Source of all values: a machine-learned model estimating the named method's output, not calculations or measurements. Some random noise has been added.

What does ML-r2SCAN give for the dopant segregation energy of the Ga-on-Si substitution at the interface of Si(001) with an overlayer of amorphous B0.9Hf0.1O1.55 (remark: an idealized interface; a learned potential made the glass)? -0.3 eV.
We consider the RuO2/Si(001) interface with one Ni atom in an interstitial position (remark: an idealized interface), for which the ML-r2SCAN minimum segregation energy (interface minus semiconductor interior, at the most favourable site) is -0.6 eV.
Note that the ML-HSE06 pair binding energy (neutral charge states, negative if unbound) for ZnO with a single Nb interstitial sitting right next to an extra Zn atom between lattice sites is 0.3 eV.
The ML-r2SCAN+rVV10 functional places the relaxed film-substrate work of separation for a layer of Cu(111) on a substrate of Al-ended Nb2AlC(0001) (211 MAX structure) with 8.0e14 atoms/cm² of P sandwiched between them (remark: this method has passed no lab check, and failed one on pairs that react) at 2.1 J/m2.
The predicted association energy (energy released on pairing, with all species neutral) for the nearest-neighbour pair of the Be_B substitutional defect and one Hf atom in an interstitial position in BAs, using ML-HSE06, is about 2.60 eV.
With ML-r2SCAN, the energy of segregation (dopant at the optimal interface site minus dopant in the semiconductor) for a single Li interstitial located at the Si(111)/Zr5Ge3 (Mn5Si3 type) boundary (remark: an idealized interface) is about -0.80 eV.
For a film of In(101) on CoSi2(110) (fluorite structure) with N impurities at 6.0e14 cm⁻² at the interface (remark: this method has passed no lab check, and failed one on pairs that react), we find the ML-r2SCAN+rVV10 interfacial work of separation (both surfaces relaxed, impurity retained by the one that binds it more strongly) to be 1.8 J/m2.
